Rough figures, taken from calculations and perturbed at random

approximate HSE06 predicts that La substituting for Hf paired with the O vacancy in HfO2 (Pca21) has a binding energy (attraction positive) for La_Hf(0) + v_O(+2) → La_Hf–v_O(+2) of 1.02 eV.
approximate HSE06 predicts that a vacancy left by a missing O atom directly beside Si occupying one Zr site in monoclinic ZrO2 has a binding energy (positive if they attract) (Si_Zr(0) + v_O(+2) → Si_Zr–v_O(+2)) of 0.49 eV.
approximate HSE06 predicts that a nearest-neighbor pair of Li at a Ga site and Li substituting for Ga in wurtzite GaN (remark: the host may rearrange around Li_Ga–Li_Ga(0); the host may rearrange around Li_Ga–Li_Ga(-1)) has a ε(0/-1) referenced to the valence band edge of 1.19 eV.
approximate HSE06 gives Si in place of one Hf atom beside C in place of one O atom in HfZrO4 (Pc) (an ordered alloy) (remark: the host may rearrange around C_O(+4)) a binding energy (positive if they attract) (Fermi level at mid-gap) of 2.75 eV.